Machine-learning estimates, not calculations

compound & method & remark & work of separation [J/m²] \\
\hline
orthorhombic Ba$_{2}$ZnAs$_{2}$(010)/wurtz-stannite AgCd$_{2}$GaS$_{4}$(100) & ML-r2SCAN+rVV10 & - & 1.09 \\
Pm-3m TaIr3(110) on Fm-3m ZrB12(110) & ML-r2SCAN+rVV10 & - & 5.29 \\
P63/mmc Ti(0001) on I4/mcm RbN3(001) & ML-r2SCAN+rVV10 & this method failed a lab check: work of separation & 2.61 \\
Cmcm YGe3(010) on Fm-3m Li2O(111) & ML-r2SCAN+rVV10 & this method failed a lab check: work of separation & 0.83 \\